Estimated by a model fitted to DFT

When substitutional Mo on the Si site neighboring Mn at an interstitial site in 3C-SiC (F-43m) is calculated with estimated DFT-HSE06, the E_b ((Mo_Si-Mn_i)⁺² formed from Mo_Si⁺¹ + Mn_i⁺¹, energy cost of separating the pair) is 0.41 eV.

When substitutional Ga on the Si site neighboring substitutional Sn on the Si site in alpha-quartz SiO2 (P3221) is calculated with ML-DFT-HSE06, the E_b (Fermi level in the middle of the gap, energy cost of separating the pair) is -0.05 eV.

When As_i migration in ZnTe (-1 charge state) is calculated with surrogate DFT-HSE06, the migration barrier is 0.61 eV.

We ran ML-DFT-HSE06 on diffusion of O-site P via O vacancies in θ-Al2O3 (C2/m) (+3 charge state) and found that its migration barrier is 2.46 eV.

We ran ML-DFT-r2SCAN on Br_i migration in bixbyite Sc2O3 (Ia-3) (+1 charge state) and found that its migration barrier is 1.36 eV.

When substitutional Be on the In site neighboring Zn on the Ga site in monoclinic InGaZnO4 (P2/m) (an ordered alloy) is calculated with ML-estimated DFT-HSE06, the E_b (neutral pair from neutral constituents, energy cost of separating the pair) is 0.49 eV.

We ran ML-predicted DFT-HSE06 on Ca on Zr's site next to Hf on Zr's site in monoclinic ZrO2 (P21/c) and found that its E_b (Fermi level at the host's own trapped hole's level, energy cost of separating the pair) is 0.02 eV.

We ran surrogate DFT-r2SCAN on W migration by the interstitial mechanism in CdTe (F-43m) (zinc-blende, charge 0) and found that its migration barrier is 0.93 eV.